According to ML-r2SCAN+rVV10, a (100) slab of C₇H₆VNaO₃Fe₂ in P2₁2₁2₁ (from the bulk band edges) has an ionization energy of 4.57 eV. At the ML-r2SCAN+U level, a (011) slab of Mo₂GaFeMg₂O₈ in Pmma (from the bulk band edges) shows an ionization energy of 4.46 eV. According to ML-HSE06, a (010) slab of VSc₂Te₄ in C2/m (from the bulk band edges) has an ionization energy of 5.09 eV. At the ML-r²SCAN level, a (011) slab of Sc₂Se₂O₁₀Te in P2₁/c (from the bulk band edges) shows an ionization energy of 7.72 eV. According to ML-r2SCAN+rVV10, a (121̄) slab of SrAs₂ in P2₁/c (from the bulk band edges) has an ionization energy of 3.66 eV. At the ML-HSE06 level, the (11-20) surface of Sr3BiN in P63/mmc (from the bulk band edges) shows an ionization energy of 2.20 eV. According to ML-HSE06, a (101) slab of NiFr₂F₅ in P4/mmm (from the bulk band edges) has an ionization energy of 7.30 eV. According to ML-r2SCAN+rVV10, a (001) slab of SeS₇O₁₆ in C2/m (from the bulk band edges) has an ionization energy of 7.36 eV. At the ML-r2SCAN+rVV10 level, a (211) slab of Bi₂Ba₄S in I4/mmm (from the bulk band edges) shows an ionization energy of 2.72 eV. According to ML-r2SCAN+U, a (110) slab of VO₅S in Cc (from the bulk band edges) has an ionization energy of 8.02 eV. According to ML-r²SCAN, a (001) slab of NiBaS₂ in P1 (from the bulk band edges) has an ionization energy of 3.77 eV. According to ML-r²SCAN, a (101̄) slab of ZrMgY₂O₆ in P2₁/c (from the bulk band edges) has an ionization energy of 6.48 eV. At the ML-HSE06 level, a (120) slab of Nd₂SrO₄ in Pnma (from the bulk band edges) (remark: 4f levels left out) shows an ionization energy of 5.57 eV. According to ML-r²SCAN, a (011) slab of MgGeO₃ in Pmma (from the bulk band edges) has an ionization energy of 7.44 eV. According to ML-r2SCAN+U, a (112̄0) slab of NiSr₂TeO₆ in R3̄m (from the bulk band edges) has an ionization energy of 6.56 eV. According to ML-r²SCAN, the (101) surface of Cs3TaO4 in Pmmn (from the bulk band edges) has an ionization energy of 4.09 eV. According to ML-HSE06, a (001) slab of C₁₃H₁₀BrN₃O in P1̄ (from the bulk band edges) has an ionization energy of 5.98 eV. At the ML-HSE06 level, the (001) surface of CuInAsO3I in P-1 (from the bulk band edges) shows an ionization energy of 5.92 eV. According to ML-HSE06, the (10-1) surface of CaNdAl3O7 in P21 (from the bulk band edges) (remark: 4f levels left out) has an ionization energy of 7.85 eV. At the ML-r2SCAN+rVV10 level, a (100) slab of ScY₂Na₃Te₆ in C2/m (from the bulk band edges) shows an ionization energy of 4.81 eV. At the ML-r²SCAN level, a (310) slab of AlCa₂F₈ in C2/m (from the bulk band edges) shows an ionization energy of 8.76 eV. According to ML-HSE06, the (01-15) surface of Cs2KNp3O12 in R-3m (from the bulk band edges) has an ionization energy of 6.99 eV. According to ML-HSE06, a (111) slab of Ge₃N₄ in Fd3̄m (from the bulk band edges) has an ionization energy of 6.59 eV. At the ML-r2SCAN+U level, a (001) slab of VTa₂F₆ in P4₂/mnm (from the bulk band edges) shows an ionization energy of 3.81 eV. At the ML-HSE06 level, the (001) surface of KTl2CuO2 in Pnnm (from the bulk band edges) shows an ionization energy of 4.02 eV. According to ML-r²SCAN, a (112̄0) slab of Au₃YTe₃ in R3̄ (from the bulk band edges) has an ionization energy of 4.92 eV. According to ML-r²SCAN, a (100) slab of Sn₂Dy₂O₇ in Fd3̄m (from the bulk band edges) (remark: 4f levels left out) has an ionization energy of 5.55 eV. At the ML-r²SCAN level, the (101) surface of AgBe2AlS4 in I-42m (from the bulk band edges) shows an ionization energy of 6.16 eV. At the ML-r²SCAN level, a (111̄) slab of TiBaTeO₆ in C2/c (from the bulk band edges) shows an ionization energy of 7.05 eV. According to ML-HSE06, a (100) slab of GaMnSiSe₄ in I4̄ (from the bulk band edges) has an ionization energy of 6.48 eV. At the ML-HSE06 level, a (101̄4) slab of SrCrTiP₃O₁₂ in R3c (from the bulk band edges) shows an ionization energy of 8.24 eV. At the ML-r²SCAN level, the (101) surface of MgMnB2O5 in P-1 (from the bulk band edges) shows an ionization energy of 5.35 eV.